Surrogate-model predictions

According to surrogate hybrid DFT (HSE06), As incorporated on the Al sublattice neighboring C incorporated on the O sublattice in theta-Al2O3 (C2/m, no. 12) (remark: shallow levels aren't counted) has a transition level (6+/4+) above Ev of 0.56 eV. At the surrogate hybrid DFT (HSE06) level, a substitutional Mg impurity neighboring Co in an interstitial position in Si (remark: shallow levels aren't counted) shows a donor level (1+/0) above Ev of 0.2 eV.